## CsMg4BiSb2 [P4/mmm], Cu on Cs's site
ML-r2SCAN, against HSE06's band edges results
deepest defect transition level, from the nearer of the VBM and CBM: 0.341 eV

## GaInCuAgS4 [I-4], S-site Bi
ML-r2SCAN+rVV10, against HSE06's band edges results
deepest defect transition level, from the nearer of the VBM and CBM: 0.61 eV

## SnIn2ZnO6 [R3], Sn-site Nb
ML-r2SCAN, against HSE06's band edges results
deepest defect transition level, from the nearer of the VBM and CBM: 0.328 eV

## Ga2Ag2Te3O [C2], Ga-site Rh
ML-r2SCAN, against HSE06's band edges results
deepest defect transition level, from the nearer of the VBM and CBM: 0.441 eV

## GaCuGe2P4 [I-4], H interstitial
ML-r2SCAN+rVV10, against HSE06's band edges results
deepest defect transition level, from the nearer of the VBM and CBM: 0.479 eV

## ordered Ba2PdHf0.5Ti0.5O6 [P-3m1], Ba-site K
ML-r2SCAN+rVV10, against HSE06's band edges results
deepest defect transition level, from the nearer of the VBM and CBM: 0.412 eV

## BiAsTe3 [P21/m], Re on As's site
ML-r2SCAN+rVV10, against HSE06's band edges results
deepest defect transition level, from the nearer of the VBM and CBM: 0.302 eV

## ZnInS2Cl [I-4], V on Zn's site
ML-r2SCAN, against HSE06's band edges results
deepest defect transition level, from the nearer of the VBM and CBM: 1.02 eV